Properties predicted by machine learning for materials that may not exist:

ML-HSE run on Y3AlTe6(100) (I4_1/amd), from the bulk band edges finished: ionization energy = 5.41 eV
ML-r²SCAN run on Nd3In19Cu10Au6(31-2) (C2/m) finished: work function = 4.17 eV
an ML model of a dielectric-dependent hybrid with spin–orbit coupling run on BaHf0.25Ti0.75O3/Ba0.5Pb0.5Hf0.25Sn0.75O3 interface on a (001) Sr0.5Ca0.5Zr0.25Ti0.75O3 substrate (remark: this method failed a lab check) finished: electron barrier from the first layer into the second = 0.90 eV
ML-r2SCAN+U run on K3Na2Fe3IrOsO12 (P-1) finished: bulk modulus = 81 GPa
ML-r2SCANh run on BaCdB2O5 (C2/c) (remark: without LO-TO splitting) finished: highest zone-center phonon frequency = 1421 cm-1
ML-r2SCAN+rVV10 run on Ca6AgTe2 (P-6m2) finished: bulk modulus = 31.6 GPa
ML-r²SCAN run on TaCr2 on GaP(001) finished: interface energy = 0.79 J/m²
ML-GGA-PBEsol run on ZnBeSi (P6_3/mmc) finished: bulk modulus = 88 GPa
ML-r2SCAN+rVV10 run on MoO3 (100) covered by Ca (001) (remark: this method failed a lab check) finished: work of separation = 3.73 J/m²
ML-HSE run on non-crystalline Se42Sn32Sb26 (remark: a learned potential made the glass) finished: estimated gap without tail states = 1.45 eV
ML-r²SCAN run on amorphous SiO2/HfO2 interface modified by an oxide layer of 75 at.% Be and 25 at.% Sm on a cation basis (remark: a learned potential made the glass; this method failed a lab check; the HfO2 is largely crystalline) finished: threshold shift = -0.114 V
ML-r²SCAN run on YMg2Ge (Cmcm) finished: estimated band gap = 0.00 eV
ML-r2SCAN+U run on Ce11O20 (Pmma) finished: estimated band gap = 0.00 eV
ML-r2SCAN+rVV10 run on TiSi (001)/CaMg2As2 (0001) (remark: this method failed a lab check) finished: work of separation = 1.24 J/m²
ML-r²SCAN run on LuNi2Al3 (P6/mmm) finished: formation energy = -0.68 eV/atom
ML-r2SCAN+rVV10 and PBEsol+U run on Tl2MnSnO4 (I-42m) finished: static dielectric constant = 24.6
ML-r²SCAN run on GdZn3In2Au (C2/m) finished: formation energy = -0.34 eV/atom
ML-r2SCAN+rVV10 with HSE06 band edges run on Cmc21 SrBi2Ta2O9(100) on P43212 SiO2(001) finished: valence offset (film less substrate) = 1.20 eV
ML-GGA-PBEsol run on Ba2HgO4 (I4/mmm), (001) surface finished: work function = 3.40 eV
ML-r2SCAN+rVV10 run on monolayer MoSe2 on Cd(0001) finished: unrelaxed work of separation = 0.47 J/m²
ML-HSE run on PbSi2O4·2H2O (Pnma) finished: estimated band gap = 5.55 eV
ML-HSE run on NiPtTe3 (R-3m) finished: estimated band gap = 0.00 eV
ML-r2SCAN+rVV10 run on PtTe contact to WSSe monolayer (Se side down) finished: unrelaxed work of separation = 0.33 J/m²
ML-HSE run on MgAl2SiN4 (I-42m), Ti on Al's site (remark: further charges may be stable) finished: transition level above valence band (+1/0) = 3.39 eV